Machine-learning estimates, not calculations

With surrogate r2SCAN+rVV10, we obtain for Ti<sub>2</sub>C(100) on a TaIr<sub>3</sub>(100) substrate a W<sub>sep</sub> of 4.83 J/m^2.
Calculations on P63/mmc Cd(0001) on R-3m BaTiF6(11-20) with surrogate r2SCAN+rVV10 (remark: this method failed a lab check: work of separation) yield a W<sub>sep</sub> of 0.3 J/m^2.
Calculations on P63/mmc AgCoO2(10-10) on F-43m CdS(110) with surrogate r2SCAN+rVV10 yield a W<sub>sep</sub> of 0.85 J/m^2.
Calculations on Ba(110) on WO2(100) (tugarinovite structure) with surrogate r2SCAN+rVV10 (remark: this method has passed no lab check, and failed one on pairs that react) yield a W<sub>sep</sub> of 1.63 J/m^2.